Q: What does ML-r²SCAN+rVV10 give for the Bi12SiO20(100)/TlF3(010) interface (remark: this method failed a lab check)?
A: The work of separation is 0.79 J/m².

Task: estimate the ML-r²SCAN+rVV10 result for the GdAlO3(100)/SiTe2(0001) interface (remark: this method failed a lab check).
Answer: work of separation 0.47 J/m²